Estimates for ideal, clean interfaces

Calculations on WO₃(001) on a Bi₂Te₃(0001) substrate with surrogate r²SCAN+rVV10 yield a work per unit area to separate the interface into two free surfaces of 0.23 J m⁻².

Calculations on CrSi₂(10-10) on a Cu₂O(110) substrate with surrogate r²SCAN+rVV10 yield a work per unit area to separate the interface into two free surfaces of 3.08 J m⁻².

With surrogate r²SCAN+rVV10, we obtain for NiMnSb(111) on a CoSi₂(111) substrate a work per unit area to separate the interface into two free surfaces of 3.1 J m⁻².

Calculations on MgTe₂O₅(001) on a CsBr(110) substrate with surrogate r²SCAN+rVV10 yield a work per unit area to separate the interface into two free surfaces of 0.29 J m⁻².